These calculated values have been blurred a little, so none is exact

When the La_Hf–La_Zr pair in hafnium zirconate (Pc) (long-range-ordered alloy) is calculated with approximate DFT-HSE06 (remark: the host may rearrange around La_Hf–La_Zr(+1)), the (+1/0) thermodynamic transition level below the conduction band edge is 5.07 eV.
We ran approximate DFT-HSE06 on the Ga_Zr–Si_Zr pair in monoclinic zirconium oxide (remark: the host may rearrange around Ga_Zr–Si_Zr(+1)) and found that its (+1/0) thermodynamic transition level below the conduction band edge is 4.64 eV.
When the Si_La–V_O pair in hexagonal lanthanum(III) oxide (P-3m1) is calculated with approximate DFT-HSE06 (remark: the host may rearrange around Si_La–v_O(-3)), the (-2/-3) thermodynamic transition level below the conduction band edge is 0.28 eV.